BaLaFeTiO6 in F-43m, cubic by ML-r²SCAN+U (remark: without LO-TO splitting) => highest phonon wavenumber at q = 0 (without LO–TO splitting) 754 1/cm
Pa2AlInPb4S12 in P2_1/c, monoclinic by ML-r²SCANh (remark: without LO-TO splitting) => highest phonon wavenumber at q = 0 (without LO–TO splitting) 406 1/cm
ZrFeRu in Pnma, orthorhombic by ML-r2SCAN meta-GGA (remark: without LO-TO splitting) => highest phonon wavenumber at q = 0 (without LO–TO splitting) 285 1/cm
CaAl2O4 in Pbcn, orthorhombic by ML-r²SCANh (remark: without LO-TO splitting) => highest phonon wavenumber at q = 0 (without LO–TO splitting) 878 1/cm